| formula | method | n-type SBH [eV] |
|---|---|---|
| TiN(001)/LiGaO$_2$(010) | ML-r²SCAN+rVV10 with HSE06 band edges | 0.8 |
| Mg(0001)/AlF$_3$(01$\bar{1}$2) | ML-r²SCAN+rVV10 with HSE06 band edges | 2.0 |
| Re(0001)/BeAl$_2$O$_4$(101) | ML-r²SCAN+rVV10 with HSE06 band edges | 4.5 |
| Na(110)/CdF$_2$(110) | ML-r²SCAN+rVV10 with HSE06 band edges | -0.2 |
| Rh(111) on ZnO(10−10) (wurtzite structure) | ML-r²SCAN+rVV10 with HSE06 band edges | 0.5 |
| Cr(110)/HfGeO$_4$(001) | ML-r²SCAN+rVV10 with HSE06 band edges | 1.9 |
| CoAl(110)/BaF$_2$(110) | ML-r²SCAN+rVV10 with HSE06 band edges | 3.3 |
| Rh(111)/SnO(001) | ML-r²SCAN+rVV10 with HSE06 band edges | -0.1 |
| Ir(111)/ZnO(10$\bar{1}$0) | ML-r²SCAN+rVV10 with HSE06 band edges | 0.5 |
| Cr(110)/ScPO$_4$(100) | ML-r²SCAN+rVV10 with HSE06 band edges | 2.0 |
| Ni(001)/CaZrO$_3$(001) | ML-r²SCAN+rVV10 with HSE06 band edges | 1.9 |
| Cu(111)/BaSO$_4$(100) | ML-r²SCAN+rVV10 with HSE06 band edges | 3.3 |
| Sb(0001)/BeAl$_2$O$_4$(101) | ML-r²SCAN+rVV10 with HSE06 band edges | 5.2 |
| RuAl(110)/LaOBr(001) | ML-r²SCAN+rVV10 with HSE06 band edges | 1.5 |
| Pt$_3$Sn(111)/TiO2-terminated BaTiO$_3$(001) | ML-r²SCAN+rVV10 with HSE06 band edges | 0.4 |
| Al$_3$Sc(111)/Sr-terminated SrHfO$_3$(101) | ML-r²SCAN+rVV10 with HSE06 band edges | 1.7 |